Values estimated by a neural network for materials that may not exist (not first-principles results)

- HfC in contact with c-BN(110): ML-r2SCAN interfacial energy γ 3.66 J m⁻²
- Li in contact with ZnO(10-10): ML-r2SCAN interfacial energy γ -6.08 J m⁻²
- TaPt3 on O-terminated diamond(001): ML-r2SCAN interfacial energy γ -0.93 J m⁻²
- NiP in contact with H-terminated diamond(111): ML-r2SCAN interfacial energy γ 0.35 J m⁻²
- RhAs on Ga2AsSb(001): ML-r2SCAN interfacial energy γ 0.60 J m⁻²
- RuB2 in contact with ZnS(110): ML-r2SCAN interfacial energy γ 1.73 J m⁻²
- V2Ga5 in contact with N-terminated diamond(111): ML-r2SCAN interfacial energy γ 4.59 J m⁻²
- Hf on ZnS(110): ML-r2SCAN interfacial energy γ -0.80 J m⁻²
- NbB2 in contact with InAlAs2(001): ML-r2SCAN interfacial energy γ 1.38 J m⁻²
- Ti2Cu3 in contact with AlGaN2(000-1): ML-r2SCAN interfacial energy γ -0.37 J m⁻²
- ScAs in contact with InAs(110): ML-r2SCAN interfacial energy γ 0.73 J m⁻²
- Pt3Ga in contact with GaN(10-10): ML-r2SCAN interfacial energy γ 1.18 J m⁻²
- Tb in contact with 6H-SiC(0001): ML-r2SCAN interfacial energy γ 0.73 J m⁻²
- ScAg4 on InP(110): ML-r2SCAN interfacial energy γ 0.13 J m⁻²
- MgB2 in contact with ZnTe(001): ML-r2SCAN interfacial energy γ 0.53 J m⁻²
- Re in contact with F-terminated diamond(100): ML-r2SCAN interfacial energy γ -0.75 J m⁻²
- ErZn12 in contact with O-terminated diamond(100): ML-r2SCAN interfacial energy γ -3.00 J m⁻²
- MoIr3 in contact with 3C-SiC(100): ML-r2SCAN interfacial energy γ 1.59 J m⁻²
- YAs in contact with AlN(000-1): ML-r2SCAN interfacial energy γ 2.12 J m⁻²
- Mo3S4 in contact with GaN(000-1): ML-r2SCAN interfacial energy γ 1.61 J m⁻²
- VAu2 in contact with 3C-SiC(100): ML-r2SCAN interfacial energy γ 1.32 J m⁻²
- Au3Cu in contact with AlGaSb2(110): ML-r2SCAN interfacial energy γ 0.27 J m⁻²
- InBi in contact with AlGaN2(000-1): ML-r2SCAN interfacial energy γ 1.85 J m⁻²
- ScCu2Ga on BeTe(001): ML-r2SCAN interfacial energy γ -0.03 J m⁻²
- YIn3 on AlAs(110): ML-r2SCAN interfacial energy γ 0.45 J m⁻²
- NbN on Ga2AsP(001): ML-r2SCAN interfacial energy γ 0.63 J m⁻²
- Ti3Sb in contact with H-terminated diamond(110): ML-r2SCAN interfacial energy γ 0.24 J m⁻²
- NiGa in contact with GaSb(100): ML-r2SCAN interfacial energy γ 0.86 J m⁻²
- LaZn5 on O-terminated diamond(110): ML-r2SCAN interfacial energy γ -1.10 J m⁻²
- Os on AlSb(110): ML-r2SCAN interfacial energy γ 1.51 J m⁻²
- IrSn in contact with InP(100): ML-r2SCAN interfacial energy γ 0.65 J m⁻²
- Zr3Si2 on GaSb(001): ML-r2SCAN interfacial energy γ 0.52 J m⁻²